Estimated by a model fitted to DFT

{"formula": "monoclinic HfO2", "sg": "P21/c, monoclinic", "case": "N diffusing interstitially, charge state -3", "xc": "surrogate HSE", "migration barrier [eV]": 2.32}
{"formula": "4H-SiC", "case": "complex formed by Be at the C position and vanadium at the Si position", "xc": "ML-HSE", "remark": "shallow levels aren't counted", "transition level ε(0/−) measured down from the CBM [eV]": 2.14}